Estimates, from a fitted model

Columns: ML-estimated Debye temperature [K]; ML-estimated formation energy [eV/atom]; ML-estimated total thermal conductivity [W/(cm K)]; ML-estimated highest phonon frequency [cm⁻¹]; ML-estimated fusion temperature [kelvin]
SrTeAs3, 220 -0.73 0.0112 246 1076
Co0.4455Si1.01Ni0.495W0.0495, 530 -0.45 0.091 440 1424
SmP2Ru2, 370 -1.07 0.158 423 2026
ZrB2Ir3 (P6/mmm), 420 -0.62 0.184 620 2435
BaGa2Ni, 230 -0.49 0.123 227 1099
SnPt2, 220 -0.45 0.385 194 1537
HoAlSi, 400 -0.64 0.248 384 1755
LuP2Os3, 300 -0.60 0.094 429 2196
Mg3Ga2Te, 270 -0.41 0.203 272 943
HoGa4Fe2, 340 -0.40 0.100 288 1257
AlSiMo, 590 -0.44 0.135 449 1955
K2BeZn4SnSe8, 220 -0.92 0.0087 508 1174
SbAu2 (Fd-3m), 160 -0.01 0.248 155 900
Mo5As1.7B1.3, 440 -0.28 0.166 527 2082
LaMn2As2, 270 -0.90 0.0273 234 1653
Y2SiAg2Se6, 220 -1.18 0.0062 400 1291
CrRh2S4, 350 -0.66 0.0357 409 1396
LaSbSe, 250 -1.65 0.078 187 1824
TiRhSi2, 520 -0.80 0.050 451 1829
Zr2Pt, 200 -0.83 0.093 207 1876
Ni0.54Pd0.46, 350 -0.04 1.05 257 1603
NbCoGe (Ima2), 460 -0.49 0.066 332 1835
La3Cu2Ga2N3 (I4/mmm), 320 -0.98 0.103 519 1487
DyGe2Rh, 270 -0.85 0.127 258 1665